Estimates for ideal, clean interfaces

- Pnnm CuSe2(010) on I4/mcm Ta5Ge3(110): ML-predicted r2SCAN+rVV10 work of interfacial separation 3.03 J/m2
- Fm-3m Ir(110) on Pnma LaAsTe(001): ML-predicted r2SCAN+rVV10 (remark: this method failed a lab check: work of separation) work of interfacial separation 2.67 J/m2
- TaSi2 (11−21) (C40 type)–CoAl (110) interface: ML-predicted r2SCAN+rVV10 (remark: this method has passed no lab check, and failed one on pairs that react) work of separation (WoS) 3.58 J/m2
- tetragonal BiOCl (001)/monoclinic HfZrO4 (001) [ferroelectric hafnia (100)] interface: ML-predicted r2SCAN+rVV10 work of interfacial separation 0.26 J/m2
- tetragonal HfO2 (101)/orthorhombic FeAs2 (001) interface: ML-predicted r2SCAN+rVV10 work of interfacial separation 1.1 J/m2
- F-43m CdS(110) on Imma Zn2SnO4(010) [spinel (110)]: ML-predicted r2SCAN+rVV10 work of interfacial separation 1.4 J/m2
- tetragonal Fe2B (101)/orthorhombic Sr2PdO3 (001) interface: ML-predicted r2SCAN+rVV10 (remark: this method failed a lab check: work of separation) work of interfacial separation 1.2 J/m2
- rhombohedral BaSnF6 (01-12)/cubic C (100) interface: ML-predicted r2SCAN+rVV10 work of interfacial separation 0.46 J/m2
- cubic Fe4N (100)/trigonal Sm2O2Se (01-11) interface: ML-predicted r2SCAN+rVV10 (remark: this method failed a lab check: work of separation) work of interfacial separation 2.16 J/m2
- cubic Au (111)/orthorhombic PtSi (100) interface: ML-predicted r2SCAN+rVV10 work of interfacial separation 2.35 J/m2
- AgMg(110) on NaF(001) (rock salt structure): ML-predicted r2SCAN+rVV10 (remark: this method failed a lab check: a work of adhesion's change between two substrates) work of separation (WoS) 0.42 J/m2
- cubic BeSe (100)/cubic Cs2PtCl6 (100) interface: ML-predicted r2SCAN+rVV10 work of interfacial separation 0.44 J/m2